formula, symmetry, functional, remark, ω_max(Γ) [cm^-1]
CaMn₂F₆, "Pbcn, orthorhombic", ML-r2SCAN+U, without LO-TO splitting, 478
Sr₄ZrSiB₄O₁₄, "R3̄, rhombohedral", ML-r2SCAN, without LO-TO splitting, 1314
Ba₂Bi₂O₅, "P2₁/m, monoclinic", ML-r2SCAN, without LO-TO splitting, 647
K2AlInSe4, P-1, ML-r2SCAN+rVV10, without LO-TO splitting, 393
C₆O₃As₆, "P6₃/m, hexagonal", ML-r2SCAN+rVV10, without LO-TO splitting, 1927
Cs₂SeBr₄, "I4/mmm, tetragonal", ML-r2SCAN+rVV10, without LO-TO splitting, 192
Ba₂ScMoO₆, "I4/mmm, tetragonal", ML-r2SCAN+U, without LO-TO splitting, 789
K4V(CN)6, P21/c, ML-r2SCANh, without LO-TO splitting, 2217
Ag2MnF6, P-3, ML-r2SCAN+U, without LO-TO splitting, 590
Ca2YAlS5, Cmc21, ML-r2SCAN+rVV10, without LO-TO splitting, 519
VFeB₃, "Cmcm, orthorhombic", ML-r2SCAN, without LO-TO splitting, 901
In4Te5, I4/m, ML-r2SCAN, without LO-TO splitting, 130